Approximate values from a learned model for real and hypothetical materials (not first-principles results).

Calculations on orthorhombic Y6ScSi15PdRh9 [Cmc21, no. 36] with ML-r²SCAN yield a Drude plasma frequency calculated with r2SCAN of 3.0 eV. With ML-r²SCAN, we obtain for tetragonal SrSc2O4 [I-42d, no. 122] a total (electronic + ionic) dielectric constant of 18. With ML-r²SCAN, we obtain for Fr3TeO4F [P-43m] an average electron effective mass of 0.5 m₀. Calculations on Si incorporated on the Lu sublattice in tetragonal LiCaLuMg4Se3S4 [I4, no. 79] with an ML model of the study of a defect (r2SCAN+rVV10, against HSE06's band edges) (remark: further charges may be stable) yield a defect formation energy for a midgap Fermi level, minimized over the allowed atomic chemical potentials of 1.2 eV. Calculations on an isolated Co solute atom in fcc Ga with ML-r²SCAN yield an enthalpy of solution from the pure element of 0.2 eV. Calculations on amorphous Pd-B-C (39 at.% B and 18 at.% C, balance Pd) with ML-r²SCAN (remark: a learned potential made the glass) yield a ρ of 7.5 g/cm^3. Calculations on the RhSi/InAlAs2(001) contact with ML-r2SCAN with HSE06 band edges (remark: this method failed a lab check) yield an n-type Schottky barrier height of 0.6 eV. With ML-r2SCAN+rVV10, we obtain for the B-terminated W2B(001)–Ca(001) interface (remark: this method failed a lab check) an interfacial work of separation of 2.2 J/m^2. With ML-GGA-PBEsol, we obtain for the (10-10) surface plane of hexagonal In14Ga8O3 [P63/m, no. 176] a WF of 4.0 eV. Calculations on orthorhombic NaAlF4 [Cmcm, no. 63] with ML-r²SCAN yield a high-frequency dielectric constant ε∞ (r2SCAN) of 1.9. Calculations on Rb vacancy diffusion in monoclinic RbCaScZnS4 [C2/c, no. 15] (ion charge: 2, path: the easiest) with ML-r2SCAN+rVV10 on a learned potential's paths yield a migration energy barrier of 0.9 eV. With ML-r2SCAN+rVV10, we obtain for C12H24B2F8K5NdO21 [R32] an average electron effective mass of 8 m₀. With ML-r2SCAN+rVV10 with HSE06 band edges, we obtain for the Au(100)/monolayer α-In2Se3 (octahedral In down) junction (remark: this method failed a lab check) an n-type Schottky barrier height of -0.4 eV. Calculations on tetragonal La3GeTe2 [I4/mmm, no. 139] with ML-r2SCAN+rVV10 yield a B0 of 58 GPa. With ML-r2SCAN+rVV10, we obtain for amorphous Ge-Te-As (38 at.% Te and 9 at.% As, balance Ge) (remark: a learned potential made the glass) an E-modulus of 36 GPa. With ML-r2SCAN+rVV10, we obtain for the (010) surface of Nd3Sb7 [Immm] a WF of 4.3 eV. Calculations on tetragonal Ag2SbSnTe4 [I4, no. 79] with ML-r2SCAN+rVV10 yield a plasma frequency of 3.9 eV. With ML-r2SCAN+rVV10 with HSE06 band edges, we obtain for Cmc21 Y3GaO6(110) on C2/c Nb2O5(100) a VBO (Y3GaO6 relative to Nb2O5) of 0.7 eV. Calculations on the (001) surface of Ba2Y2Bi5Pb [I-4m2] with ML-r2SCAN+rVV10 yield a WF of 3.5 eV. Calculations on Zr incorporated on the Ca sublattice in cubic Mg3CaS4 [P-43m, no. 215] with ML-HSE (remark: further charges may be stable) yield a charge-state transition level (+/0) referenced to the VBM of 3.5 eV. With ML-r²SCAN, we obtain for the (001) surface plane of tetragonal Tb2NbMn4Si2 [I4/mmm, no. 139] a WF of 2.6 eV. Calculations on monoclinic PbAl2O4 [P21, no. 4] with ML-DD-r2SCANH with spin-orbit coupling yield an estimated bandgap energy of 5.7 eV. Calculations on As incorporated on the Se sublattice in trigonal AgInP2Se6 [P-31c, no. 163] with ML-r2SCAN+rVV10 with HSE06 band edges (remark: further charges may be stable) yield a charge-state transition level (0/-) referenced to the VBM of 0.8 eV. Calculations on triclinic Fe2HTeO6 [P1, no. 1] with ML-r2SCAN+U yield an average electron effective mass of 4 m₀. With ML-r2SCAN+rVV10, we obtain for Gd6RuCl10 [P-1] a heat of formation of -2.2 eV atom⁻¹. With ML-r2SCANh, we obtain for monoclinic ordered Mg0.0625Hg0.9375BeO2 [C2/m, no. 12] an estimated bandgap energy of 2.8 eV. With ML-r²SCAN, we obtain for trigonal Nb2CBi [P-3m1, no. 164] a heat of formation of -0.4 eV atom⁻¹. With ML-r²SCAN, we obtain for monoclinic Mn12As3NTe6 [Cm, no. 8] an average electron effective mass of 2.1 m₀. With ML-r²SCAN, we obtain for amorphous aluminum magnesium zirconium oxide (Mg/(Al+Mg+Zr) = 0.23, Zr/(Al+Mg+Zr) = 0.13) (remark: a learned potential made the glass) a static k value of 11. Calculations on cubic InCoRhSn [F-43m, no. 216] with ML-r²SCAN yield a plasma frequency of 4.8 eV. With ML-r2SCAN+rVV10, we obtain for the TiN(110)/monolayer phosphorene junction an unrelaxed work of adhesion of 2.0 J/m^2. With ML-r²SCAN, we obtain for K3LiAg8Se8 [Imm2] an estimated bandgap energy of 0.0 eV.